caesium tetrachloromercurate (Pnma, #62)
functional: ML-DFT-HSE06
estimated band gap E_g: 4.27 eV

CaZr2Ti2O12B2 (R-3, #148)
functional: ML-DFT-HSE06
estimated band gap E_g: 4.67 eV

CdPa2As6O19 (R-3, #148)
functional: ML-DFT-HSE06
estimated band gap E_g: 4.24 eV

SnMgSb2 (P31m, #157)
functional: ML-HSE06 with spin-orbit coupling
estimated band gap E_g: 0.00 eV

Mg39CaO40 (P42/mbc, #135)
functional: ML-DFT-HSE06
estimated band gap E_g: 6.47 eV

CuK2Cs3Sb2 (R-3m, #166)
functional: ML-DFT-HSE06
estimated band gap E_g: 1.68 eV

B10H12N4O5S (P1, #1)
functional: ML-DFT-HSE06
estimated band gap E_g: 5.56 eV

CrY6Ge2Se14 (P1, #1)
functional: ML-DFT-HSE06
estimated band gap E_g: 1.45 eV